Estimates from a network trained on simulations for real and hypothetical materials (not first-principles results).

K2Te in Pnma, at 300 K by ML-r2SCAN+rVV10 => phonon thermal conductivity of the isotopically pure crystal 0.65 W/m-K
Br$_6$HMoTl in No. 5 by ML-r2SCAN+U+rVV10 => electron effective mass 3.1 m0
CsGeSe$_4$Y in No. 4, (011) slab by ML-DFT-r2SCAN => surface formation energy 0.23 J/m2
26.6Al$_2$O$_3$-43SnO$_2$-30.4ZnO glass (mol%) by ML-r2SCAN+rVV10 (remark: a learned potential made the glass) => mass per unit volume 5.11 g/cm3
crystalline Ta$_3$NbN$_4$–a-Al$_2$O$_3$ interface by ML-DFT-r2SCAN (remark: a learned potential made the glass; this method failed a lab check) => EWF 4.99 eV
Ag$_4$AlBSc$_2$Se$_8$ in No. 82, at 300 K by ML-DFT-r2SCAN => phonon thermal conductivity of the isotopically pure crystal 0.39 W/m-K
AsCrInO$_6$ in No. 111 by ML-r2SCAN+U and HSE06 => static dielectric constant ε$_0$ 20.2
AlO(OH) in Cmc21 by ML-r2SCAN+rVV10 => electron effective mass 0.44 m0
Br$_8$CaCu$_2$Si in No. 2 by ML-DFT-r2SCAN => bulk modulus 10.9 GPa
Mo host with K solute at T = 700 K by ML-DFT-r2SCAN => segregation free energy at grain boundaries (ΔF$_{seg}$) -2.26 eV
Fe on In2AsP(001) by ML-DFT-r2SCAN => interface energy E$_{int}$ 2.72 J/m2
F$_5$KORb$_2$Zr in No. 107 by ML-DFT-r2SCAN => effective mass of holes 4.7 m0
junction between Y$_x$Bi$_{1-x}$ScO$_3$ (x = 0.5) and AgNbO$_3$ grown on K$_{0.5}$Na$_{0.5}$NbO$_3$(001) by an ML model of a dielectric-dependent hybrid+SOC (remark: this method failed a lab check) => conduction band discontinuity ΔE$_c$ (positive if higher in AgNbO$_3$) -2.13 eV
TaMoN(001) on an Y$_3$TaO$_7$(100) substrate by ML-r2SCAN+rVV10 (remark: this method failed a lab check) => work of separation (WoS) 1.26 J/m2
C$_7$H$_7$N$_5$O$_3$ in No. 2 by ML-DFT-r2SCAN => electron effective mass 6.1 m0
O$_6$Po$_2$V in No. 9 by ML-r2SCAN+U => electron effective mass 2.36 m0